Estimates, from a fitted model

# ML-estimated volume per atom [Å^3]; ML-estimated elastic modulus [GPa]; ML-estimated formation enthalpy [eV/atom]
SnKCl3 = 30.0 19.6 -1.58
Rb0.95K0.05Sm3F10 = 14.80 87 -4.21
Co0.8Cd0.2F2 = 12.09 89 -2.33
Nd2MgCo1.92Ni0.08 = 21.9 54 -0.11
Cd2PClO4 = 14.48 72 -1.97
NaW6Se8 = 20.9 62 -0.52
GdMgClS2 = 21.6 78 -2.15
CaY2BaO5 = 15.30 158 -3.58